Estimates, from a fitted model

# ML-estimated volume per atom [Å³]; ML-estimated Debye temperature Θ_D [K]
Nb₄Pt₃ 16.47 313
Pd₃Ba₂Se₂ 24.6 201
LiGa2Ni 12.63 342
BaPrFe₂O₅ 13.35 407
Na₆HgSe₄ 25.7 207
AgBa₅BrH₅N₃O₃ 18.36 215
Ba₄LiW₁₁N₁₉ 13.27 372
DyAs₂H₂NO₆ 12.77 309
Na₅H₂INF (P1̄) 18.39 269
Ba₅In₂O₈ 18.23 288